# Predictions of a model fitted to DFT for materials that may not exist

With ML-r2SCAN, we obtain for BaCu on amorphous HfO2 with 2 O/nm² between them (remark: a learned potential made the glass) a unrelaxed work of separation of 2.45 J/m².
With ML-r2SCAN, we obtain for a NbRu electrode on a-HfSiO4 (remark: a learned potential made the glass) a unrelaxed work of separation of 1.82 J/m².
With ML-r2SCAN, we obtain for a Zr3Cr electrode on a-ZrO2 (remark: a learned potential made the glass) a unrelaxed work of separation of 4.08 J/m².
With ML-r2SCAN, we obtain for V3Ca on amorphous ZrO2 (remark: a learned potential made the glass) a unrelaxed work of separation of 3.22 J/m².
Calculations on an Au3Pt electrode on a-HfO2 with ML-r2SCAN (remark: a learned potential made the glass) yield a unrelaxed work of separation of 0.76 J/m².
With ML-r2SCAN, we obtain for a crystalline Nb3MoN4 electrode on a-SiO2 (remark: a learned potential made the glass) a unrelaxed work of separation of 0.92 J/m².
With ML-r2SCAN, we obtain for a Ba3Sr electrode on a-HfO2 (remark: a learned potential made the glass) a unrelaxed work of separation of 2.44 J/m².
Calculations on a NbRu electrode on a-HfO2 with ML-r2SCAN (remark: a learned potential made the glass) yield a unrelaxed work of separation of 2.84 J/m².